Within ML-r2SCAN with HSE06 band edges, Ru2B3 on ZnO(0001) (remark: this method failed a lab check) is found to have an n-type Schottky barrier of -0.54 eV.
Within ML-r2SCAN with HSE06 band edges, Y5Ge3 on BeTe(001) (remark: this method failed a lab check) is found to have an n-type Schottky barrier of 1.11 eV.
a ZrNi$_{2}$Si$_{2}$ contact to 4H-SiC(0001) was studied in ML-r2SCAN with HSE06 band edges (remark: this method failed a lab check), where its n-type Schottky barrier equals 1.40 eV.
Within ML-r2SCAN with HSE06 band edges, Ta2B on 3C-SiC(001) (remark: this method failed a lab check) is found to have an n-type Schottky barrier of 0.41 eV.